Estimated by a model fitted to DFT

{"formula": "MgPd(100)/CoSi2(111) interface", "xc": "ML-predicted r²SCAN+rVV10", "work of separation [J/m²]": 3.4}
{"formula": "ZrO2(−111) (baddeleyite type)/Ce(111) interface", "xc": "ML-predicted r²SCAN+rVV10", "remark": "this method failed a lab check: a work of adhesion's change between two substrates", "work of separation [J/m²]": 1.8}
{"formula": "TiH2(101)/TiTc(100) interface", "xc": "ML-predicted r²SCAN+rVV10", "work of separation [J/m²]": 3.7}
{"formula": "TiAl-terminated antiperovskite-type Ti3AlC(001)/Ce(111) interface", "xc": "ML-predicted r²SCAN+rVV10", "remark": "this method has passed no lab check, and failed one on pairs that react", "work of separation [J/m²]": 2.6}
{"formula": "K2NiF4-type Sr2TiO4(001)/Be(0001) interface", "xc": "ML-predicted r²SCAN+rVV10", "remark": "this method failed a lab check: a work of adhesion's change between two substrates", "work of separation [J/m²]": 1.1}
{"formula": "LaMg2(110)/PbS(110) interface", "xc": "ML-predicted r²SCAN+rVV10", "remark": "this method failed a lab check: work of separation", "work of separation [J/m²]": 1.5}
{"formula": "LaPb3(110)/α-W(100) interface", "xc": "ML-predicted r²SCAN+rVV10", "work of separation [J/m²]": 2.8}
{"formula": "Ti2O(10-10)/trigonal GeO2(10-11) interface", "xc": "ML-predicted r²SCAN+rVV10", "remark": "this method failed a lab check: work of separation", "work of separation [J/m²]": 4.1}
{"formula": "HfN(100)/Pd3Sn(100) interface", "xc": "ML-predicted r²SCAN+rVV10", "work of separation [J/m²]": 3.3}
{"formula": "CoSi2(111)/WC(10-11) interface", "xc": "ML-predicted r²SCAN+rVV10", "work of separation [J/m²]": 3.7}
{"formula": "Zr3AlN(021)/Ho(10-10) interface", "xc": "ML-predicted r²SCAN+rVV10", "work of separation [J/m²]": 3.1}
{"formula": "CoSn2(101)/Sr2Sn(100) interface", "xc": "ML-predicted r²SCAN+rVV10", "remark": "this method failed a lab check: work of separation", "work of separation [J/m²]": 1.1}